# A fitted model's guesses for known or invented materials (not calculations)

Within ML-r2SCAN, Mn2SrP2 [P-3m1] is found to have a tensile modulus of 106 GPa.
Within ML-r2SCAN+rVV10, Sr2RbCsN2 [P4mm] is found to have a DFT+SOC formation energy of -0.4 eV atom⁻¹.